Machine-learning estimates.

## Pd₈Au₂Hg (C2/m, monoclinic), Hg vacancy (V_{Hg}) diffusion, path: the easiest
ML-r2SCAN on a learned potential's paths results
diffusion energy barrier: 1.6 eV

## AgHgSI (Pmma, orthorhombic), Ag interstitial migration, ion charge: 1, path: the easiest
ML-HSE06 on a learned potential's paths results
diffusion energy barrier: 0.1 eV